Estimates, from a fitted model

Columns: ML-estimated band gap [electronvolts]; ML-estimated Debye characteristic temperature [kelvin]; ML-estimated T_m [kelvin]; ML-estimated room-temperature thermal conductivity [W/(m K)]
K3CoNb2S8, 1.4, 230, 1068, 0.94
LiNiP0.95As0.05O4, 5.1, 640, 1502, 4.37
NaSe2Rh, 0.9, 260, 1265, 2.72
Bi2Ti3O9 (space group P63/m), 3.0, 400, 1451, 1.74
Zn0.98Hg0.02Se, 2.4, 270, 1698, 7.1
CsH$_{2.4}$I$_{0.6}$Se$_{2}$O$_{6}$, 3.6, 200, 620, 0.86
Ti0.9Cu0.1O2, 2.8, 620, 1797, 4.29
Dy2HgTe4, 0.74, 150, 1436, 0.81